Estimates, from a fitted model

The room-temperature ML-estimated linear coefficient of thermal expansion in iodine(I) fluoride is 49.8 10⁻⁶/K.
The room-temperature ML-estimated fundamental band gap in NaAlP1.92As0.08O7 is 6.54 eV.
The room-temperature ML-estimated highest phonon frequency in K2LiSc0.98Cr0.02F6 is 534 cm⁻¹.
The room-temperature ML-estimated fundamental band gap in Hg2Ti0.2Zr0.8TaO6.5 is 3.16 eV.
The room-temperature ML-estimated cell parameter c in Na2SrCo(PO4)2 (P-3m1) is 9.66 ångströms.
The room-temperature ML-estimated fundamental band gap in GaN0.74Sb0.26 is 1.08 eV.
The room-temperature ML-estimated static dielectric constant in Sr2NdZrNbO8 is 28.9.
The room-temperature ML-estimated fundamental band gap in RbCdC0.97Si0.03O3F is 5.04 eV.
The room-temperature ML-estimated Debye temperature in SmY9Al3 is 270 kelvins.
The room-temperature ML-estimated Poisson's ratio in Cr0.2W0.8 (Im-3m) is 0.29.
The room-temperature ML-estimated fundamental band gap in CdSe0.78S0.22 is 1.64 eV.
The room-temperature ML-estimated heat of formation in Ag3PSe3 is -0.13 eV/atom.